Estimates only: a machine-learned model predicted what each named method would give, and no value below is a calculation or measurement. Some random noise has been added.

Method: surrogate r2SCAN meta-GGA; property: interfacial dopant segregation energy; structure: a single O interstitial at the interface between LaPd3 (relaxed from COD 1523422) and Si(100) (remark: an idealized interface); value: about -1.3 eV.
The solute segregation energy (energy with the dopant at its preferred interface site less that with it in the semiconductor) obtained with surrogate r2SCAN meta-GGA for a substitutional Al atom located at the Si(111)/Rh2Sn boundary (remark: an idealized interface) is -1.6 eV.
Property: segregation energy (negative when the best interface site is more stable than a site inside the semiconductor); system: a single C atom replacing Si where La0.8Si0.2O1.6 meets Si(100) (remark: an idealized interface; a learned potential made the glass); surrogate r2SCAN meta-GGA value: -0.8 eV.
Property: interface segregation energy; system: an extra Pd atom between lattice sites at the interface of Si(110) with an overlayer of V3Sn (remark: an idealized interface); surrogate r2SCAN meta-GGA value: -1.8 eV.
The surrogate r2SCAN meta-GGA functional places the dopant segregation energy (best interface site relative to the semiconductor interior, negative if the interface is preferred) for the Al_i defect at the Pt/Si(100) interface (remark: an idealized interface) at -4.1 eV.
Result for the YGa2/SiGe(100) heterointerface hosting Mg occupying one Si site (remark: an idealized interface), surrogate r2SCAN meta-GGA level, best-site segregation energy (interface minus semiconductor interior): -1.83 eV.
For HfMo2 on Si(100) with the Zn interstitial at the interface (remark: an idealized interface), surrogate r2SCAN meta-GGA gives the segregation energy (final minus initial energy as the dopant leaves the semiconductor interior for the best interface site) as about -2.0 eV.
We report the surrogate r2SCAN meta-GGA energy of segregation (dopant at the optimal interface site minus dopant in the semiconductor) for an extra F atom between lattice sites at the junction of Er (hcp) and Si(100) (remark: an idealized interface) as -4.2 eV.
We report the surrogate r2SCAN meta-GGA best-site segregation energy (interface minus semiconductor interior) for Ru on Ge(100) with an extra W atom between lattice sites at the interface (remark: an idealized interface) as -3.4 eV.
[surrogate r2SCAN meta-GGA] The bulk-to-interface transfer energy (dopant energy at the best interface site minus that in the semiconductor) for an extra Ru atom between lattice sites at the interface of Si(111) with an overlayer of Ta2AlC (MAX phase) (remark: an idealized interface) is about -3.2 eV.
If you need the segregation energy (negative when the best interface site is more stable than a site inside the semiconductor) for an interface between Si0.7Ge0.3O2 and Si(100) containing a single Zr interstitial (remark: an idealized interface; a learned potential made the glass), surrogate r2SCAN meta-GGA gives -2.7 eV.
With surrogate r2SCAN meta-GGA, the dopant segregation energy (positive if the dopant prefers the semiconductor interior to every interface site) for Ga occupying one Ge site at the buried interface of NiSi2-covered Ge(110) (remark: an idealized interface) is -0.3 eV.
Surrogate r2SCAN meta-GGA | an interstitial Ni atom at the interface of Ge(110) with an overlayer of CoSi2 (remark: an idealized interface) | interfacial segregation energy (energy at the preferred interface site, taking the semiconductor interior as zero) | -1.6 eV
Modelling an interstitial Ni atom at the junction of Bi and Si(100) (remark: an idealized interface) with surrogate r2SCAN meta-GGA, one finds that the interfacial segregation energy (energy at the preferred interface site, taking the semiconductor interior as zero) is -0.54 eV.
Question: For Sn on a host lattice site sitting between the Bi film and the Ge(111) surface (remark: an idealized interface), what is the best-site segregation energy in surrogate r2SCAN meta-GGA? Answer: -0.1 eV.
Surrogate r2SCAN meta-GGA | the LaSi/Ge(100) interface with Sb substituting for Ge (remark: an idealized interface) | dopant segregation energy (positive if the dopant prefers the semiconductor interior to every interface site) | -1.72 eV
